Q: What does ML-r²SCAN with HSE06's shift give for a-Te–Zr–Hf–O (12.7 at.% Te, 11 at.% Zr, 9.7 at.% Hf and 66.7 at.% O) (remark: a learned potential made the glass; this method failed a lab check)?
A: The estimated Tauc gap energy E_T is 4.00 eV.

Q: What does ML-HSE06 with spin–orbit coupling give for the junction between In0.6875Al0.0625Ga0.25As and In0.25Al0.75As, (001) orientation, at the in-plane lattice constant of InP (remark: this method failed a lab check)?
A: The valence band offset of In0.6875Al0.0625Ga0.25As with respect to In0.25Al0.75As is 0.33 eV.

Task: estimate the ML-HSE06 result for EuGd3Se4 (R-3m).
Answer: estimated E_g 0.00 eV

Task: estimate the ML-r²SCAN+rVV10 result for a CoAl(110) coating on rutile-type TiO2(101) (remark: this method failed a lab check).
Answer: ideal work of separation (W_sep) 1.59 J/m^2

Q: What does ML-r²SCAN on a learned potential's paths give for S migration by the vacancy mechanism in PdCrS2 (P63/mmc) (path: the easiest)?
A: The diffusion barrier is 1.83 eV.

Q: What does ML-r²SCAN give for orthorhombic LaO4Ta?
A: The ε_s is 54.1.

Q: What does ML-HSE06 give for the H interstitial (H(i)) in BiSe3Si (#148) (remark: further charges may be stable)?
A: The donor level (+1/0) above E_v is 0.78 eV.

Q: What does ML-r²SCAN+rVV10 with HSE06 band edges give for a Sc(0001) contact to 1L GaTe (remark: this method failed a lab check)?
A: The electron Schottky barrier is 0.90 eV.